Estimated by a model fitted to DFT

estimated r2SCAN+rVV10 run on Fm-3m LaSe(100) on Pbcn Rh2S3(100) (remark: this method failed a lab check: work of separation) finished: separation work = 2.3 J m⁻²